Machine-learning estimates, not calculations

We ran ML-HSE06 on Sb on the Ga site paired with an extra, interstitial N atom in wurtzite GaN and found that its binding energy (positive if they attract) (between neutral defects) is 2.08 eV.
When the Ag_Si-Ge_Si pair in 4H-SiC [P63mc] is calculated with surrogate HSE06, the pair binding energy at total charge 0 is -0.07 eV.
When Bi interstitial, q = +1 in HfO2 (polar orthorhombic) is calculated with ML-estimated HSE06, the energy barrier for diffusion (excluding formation) is 1.56 eV.
When a complex of a boron atom occupying a zinc site and silicon at a selenium site in zinc-blende ZnSe is calculated with ML-predicted HSE06 (remark: shallow levels aren't counted), the transition level above valence band (+1/0) is 0.68 eV.
When the Se-on-N substitution immediately neighbouring K at a site normally held by Al in w-AlN is calculated with surrogate HSE06 (remark: shallow levels aren't counted), the +1/-1 ionization level above the VBM is 1.79 eV.
We ran ML-HSE06 on a vacant Ti site adjacent to a vacancy on the Ti sublattice in anatase TiO2 [I41/amd] (remark: shallow levels aren't counted) and found that its 0/-4 charge-state transition energy above the VBM is 1.92 eV.
When an O vacancy beside B at a Cu site in cuprite Cu2O is calculated with ML-HSE06, the binding energy associated with B_Cu(+2) + v_O(0) → B_Cu–v_O(+2) is 0.02 eV.
We ran estimated HSE06 on Zn at a site normally held by Hf paired with the Hf monovacancy at nearest-neighbour distance in Hf0.5Zr0.5O2 in hafnia's polar orthorhombic form, with Hf and Zr in alternate (001) planes and found that its binding energy (positive if they attract) (Zn_Hf(-2) + v_Hf(0) → Zn_Hf–v_Hf(-2)) is 0.8 eV.
When Ga migration by the vacancy mechanism in Ge [Fd-3m] (diamond-cubic, on Ge's site, paired with a vacancy of Ge, charge -1) is calculated with estimated r2SCAN, the activation energy for migration is 0.83 eV.
We ran estimated HSE06 on the nearest-neighbour configuration of a single N interstitial and a single Te atom replacing As in zinc-blende GaAs and found that its binding energy (positive if they attract) (Te_As(+1) + N_i(-1) → Te_As–N_i(0)) is 0.57 eV.
When the 1NN complex of the N-on-Sb substitution with the Cu_i defect in zinc-blende GaSb is calculated with ML-predicted HSE06, the binding energy of the neutral pair is 0.32 eV.
We ran ML-r2SCAN on the 0 state of P interstitial in WSe2 [P63/mmc] (bulk 2H) and found that its energy barrier for diffusion (excluding formation) is 0.88 eV.
When C on the W sublattice and the Cd-on-W substitution on neighbouring sites in 2H-WS2 [P63/mmc] is calculated with estimated HSE06 (remark: shallow levels aren't counted), the transition level above valence band (0/-1) is 0.36 eV.
We ran ML-HSE06 on a Cl atom at an interstitial site beside substitutional C on the O sublattice in α-Al2O3 (remark: shallow levels aren't counted) and found that its thermodynamic +7/+5 level above the valence band is 0.22 eV.
When a vacancy of O next to interstitial N in α-quartz SiO2 is calculated with estimated HSE06, the energy released by the reaction v_O(0) + N_i(-1) → v_O–N_i(-1) is 0.76 eV.
When the Ag-on-Zr substitution paired with one B atom in place of a host Zr atom at nearest-neighbour distance in baddeleyite (ZrO2) is calculated with ML-estimated HSE06, the defect-pair binding energy for Ag_Zr(-1) + B_Zr(-1) → Ag_Zr–B_Zr(-2) is 0.94 eV.
We ran surrogate HSE06 on the nearest-neighbour configuration of one Mn atom in an interstitial position and the Al_Zn substitutional defect in crystalline InGaZnO4, with Ga and Zn ordered in rows (remark: shallow levels aren't counted) and found that its +3/+2 level, VBM-referenced is 1.72 eV.
We ran ML-estimated HSE06 on Ba substituting for Mo adjacent to the W_Mo substitutional defect in 2H-MoS2 [P63/mmc] and found that its binding energy of the neutral pair is 0.15 eV.
We ran surrogate HSE06 on a complex of one Mo atom in place of a host Ga atom and the I-on-O substitution at nearest-neighbour separation in monoclinic Ga2O3 and found that its stabilization energy of the pair in I_O(+1) + Mo_Ga(+2) → I_O–Mo_Ga(+3) is -0.85 eV.
When Mo_int(+2) in SnO2 (rutile) is calculated with ML-r2SCAN, the kinetic barrier to long-range diffusion is 1.29 eV.
We ran ML-predicted HSE06 on sulfur substituting for fluorine paired with sulfur replacing a fluorine atom in CaF2 [Fm-3m] (remark: shallow levels aren't counted) and found that its E(+4/+3) − E_VBM is 1.88 eV.
When substitutional Al on the C sublattice diffusing with a C vacancy with charge 0 in C (diamond-cubic) is calculated with ML-estimated r2SCAN, the migration barrier is 7.37 eV.
When the first-neighbour pair formed by one Co atom in an interstitial position and a single Sc atom replacing Mg in rock-salt MgO is calculated with estimated HSE06, the binding energy for E_F pinned at the valence band's top is -1.51 eV.
When the -2 state of S in interstitial configuration in Y3Al5O12 (garnet) is calculated with estimated HSE06, the migration barrier is 1.13 eV.